| compound | space group | theory | highest phonon frequency [cm-1] |
|---|---|---|---|
| orthorhombic Na14Mg2S9 | Cmcm, orthorhombic | ML-r²SCAN | 373 |
| triclinic Ni7PdGa8 | P-1, triclinic | ML-r²SCAN | 275 |